Machine-learning estimates, not calculations

compound	method	W_sep [J/m^2]
tetragonal TiAl3(001)/cubic SrPd2(100) stack	ML-estimated r²SCAN+rVV10	3.5
tetragonal NbPd3(112)/tetragonal Ta5Si3(101) stack	ML-estimated r²SCAN+rVV10	4.2
hexagonal MnSb(10-10)/C49 ZrSi2(021) stack	ML-estimated r²SCAN+rVV10	1.7
tetragonal V3B2(100)/L12 ScRh3(110) stack	ML-estimated r²SCAN+rVV10	5.5